Neural-network predictions for possibly hypothetical materials (not simulated directly).

When CaMg15Si15Ru21 (P4mm) is calculated with ML-r²SCAN, the Debye characteristic temperature from the first moment of the phonon spectrum is 464 K. When SrNi3Pt2 (Pca21) is calculated with ML-r²SCAN, the resistivity scaling figure of merit ρλ for the best axis is 12.7 ×10⁻¹⁶ Ω m². We ran ML-r²SCAN on HfPt5Ge (P4/mmm) and found that its v_F,rms is 6.12 ×10⁵ m/s. We ran ML-r²SCAN+U and HSE06 on CaTiV2O8 (C2/m) and found that its centre of the most intense infrared absorption band is 648 1/cm. We ran ML-r²SCAN on Ta3Bi (Pm-3n) and found that its absorption cross section per unit volume of a small sphere in water from 700 to 1350 nm is 3.79 μm²/μm³. When Sr4RhO6 (R-3c) is calculated with ML-r²SCAN, the C12 is 78 GPa. We ran ML-r²SCAN+U on YHf2O5 (Cc) and found that its C12 is 116 GPa. We ran ML-r²SCAN+rVV10 on amorphous Al75Mo25 oxynitride with 18% N (remark: a learned potential made the glass) and found that its average bond length is 1.880 Å. When BaLa2Sn2Se (C2/m) is calculated with ML-r²SCAN+rVV10, the imaginary dielectric function ε_2(633 nm) is 11.8. When the junction between Ge and ZnSSe (Se fraction 0.625) on a (001) Mg0.6875Cd0.3125S substrate is calculated with ML-HSE06 + SOC, the estimated band gap of ZnS0.375Se0.625 is 2.39 eV. We ran ML-r²SCAN on Sr4Al6O12Te (I-43m) and found that its largest effective e_31 of a substrate-clamped film is 0.43 C/m2. We ran ML-r²SCAN+rVV10 on Zn2YMgTe4 (P2/m) and found that its C44 is 21.0 GPa.